Machine-learning estimates, not calculations

Crystal; Method; Remark; Work of separation W_sep [J m⁻²]
V3Sb(100) covered by Co2MnSn(111); estimated r2SCAN+rVV10; -; 4.77
LaMg2(111) covered by TmIn3(111); estimated r2SCAN+rVV10; -; 2.13
calcium fluoride (110) covered by CdZnTe2(100) [zincblende (110)]; estimated r2SCAN+rVV10; -; 0.26
Pnma CoB(001) on Fm-3m Au(110); estimated r2SCAN+rVV10; -; 2.87
iron(110)–V-ended vanadium aluminum carbide (0001) interface; estimated r2SCAN+rVV10; this method has passed no lab check, and failed one on pairs that react; 5.37
ZrW2(111) covered by hexagonal lanthanum(0001); estimated r2SCAN+rVV10; -; 3.52
silver indium oxide (11-20) covered by PbTi3O7(001); estimated r2SCAN+rVV10; -; 1.05
silica(110) [I-42d] covered by boron(01-12); estimated r2SCAN+rVV10; -; 3.35
sodium bromide (100) covered by CaAgAs(10-10); estimated r2SCAN+rVV10; -; 0.54
Cu2SnTe3(010) covered by LiTl(100); estimated r2SCAN+rVV10; -; 1.14
silver metagermanate (001) covered by tantalum digermanide (10-10); estimated r2SCAN+rVV10; this method failed a lab check: work of separation; 2.46
TbHg(100) covered by erbium(10-10); estimated r2SCAN+rVV10; -; 2.55
trigonal germanium dioxide (10-11) covered by titanium trialuminide (101); estimated r2SCAN+rVV10; this method failed a lab check: work of separation; 2.93
calcium tungstate (001) covered by diiron boride (001); estimated r2SCAN+rVV10; this method failed a lab check: work of separation; 1.44
cubic cadmium selenide (111)A covered by hexagonal cobalt(0001); estimated r2SCAN+rVV10; this method failed a lab check: work of separation; 1.53
Pnma Pt2Ge3(100) on P63mc CdS(10-10); estimated r2SCAN+rVV10; this method failed a lab check: work of separation; 1.15